# A fitted model's guesses for possibly hypothetical materials (not calculations)

Calculations on Pm-3m NiAl(110) on R-3m LaCuO2(01-12) with ML-r²SCAN+rVV10 with HSE06 band edges (remark: this method failed a lab check) yield a Schottky barrier Φn of 1.50 eV.
With ML-r²SCAN with HSE06 band edges, we obtain for a molybdenum-on-barium antisite defect in Ba2MoNbO6 [I41/amd, No. 141] (in the growth regime where the defect forms most readily) (remark: further charges may be stable) a formation energy for EF in the middle of the band gap of 2.42 eV.
With ML-r²SCAN+rVV10, we obtain for amorphous Ti0.75W0.13Si0.12O2.13 (remark: a learned potential made the glass) a formation energy of -3.06 eV/atom.
Calculations on Ag2Al5K6Na3O15Rb4 [Pc, No. 7] with ML-r2SCAN yield a shear modulus G of 24.2 GPa.
Calculations on the LaAlO3/KxNa1−xNbO3 (x = 0.5) interface, coherently strained to (001)-oriented PrScO3 with an ML model of a dielectric-dependent hybrid + spin-orbit coupling (remark: this method failed a lab check) yield a band offset VBM(LaAlO3) − VBM(K0.5Na0.5NbO3) of -0.09 eV.
With ML-r²SCAN+rVV10, we obtain for AlBeSbSe [Pca21, No. 29] a B0 of 65 GPa.
With ML-r²SCAN+rVV10, we obtain for Cs2S4SrTh [P2/m, No. 10] an estimated bandgap of 2.52 eV.
With ML-r²SCAN+rVV10, quasi-harmonic to first order, we obtain for Al2Ca5Li6 [Pbam, No. 55] a mean linear thermal expansion coefficient at room temperature from r2SCAN of 23.9 ppm/°C.
Calculations on Dy4O8SrZn [R3m, No. 160] with ML-r2SCAN yield a shear modulus G of 39.3 GPa.
With ML-r2SCAN, we obtain for C6H18O8P2Zn [C2/c, No. 15] an ε(0) of 4.09.
Calculations on Co at infinite dilution in Bi-II with ML-r²SCAN+rVV10 yield an enthalpy of dissolution of the solute from its elemental form of 1.84 eV.
Calculations on Ag2GeLaO5 [Pbca, No. 61] with ML-r²SCAN+rVV10 yield an estimated bandgap of 0.25 eV.
With ML-r²SCAN+rVV10, we obtain for Hg3K16O8(101) [I4/mmm, No. 139] an ionization potential (IP) of 2.19 eV.
With an ML model of the bands' velocities (r²SCAN, with PBEsol's spin-orbit correction), we obtain for BaCu2Ga [R-3m, No. 166] a Drude plasma frequency calculated with r2SCAN of 4.98 eV.
Calculations on TiS2/1L SnS with ML-r²SCAN+rVV10 yield a Wad (unrelaxed) of 0.40 J/m².
Calculations on a neutral Ta vacancy in Ta3W [Pm-3n] (Ta-rich) with ML-r2SCAN yield an energy of formation of 3.45 eV.